According to ML-DFT (r2SCAN), the (010) surface of Fe6ZnP4 (space group Amm2) has a vacuum work function of 4.5 eV.
At the ML-hybrid DFT (HSE06) level, Zr3HgO (space group Cmcm) shows a predicted E<sub>g</sub> of 0.0 eV.
At the ML-r2SCAN+rVV10 level, a two-layer TaFeTe<sub>4</sub> slab (remark: this method failed a lab check) shows a work of separation W<sub>sep</sub> of 0.36 J/m².
At the ML-DD-RSH-CAM level, a P-site vacancy in CdDyPSe (space group R3m) (remark: further charges may be stable; 4f levels left out) shows a (0/-1) defect level above the top of the valence band of 1.7 eV.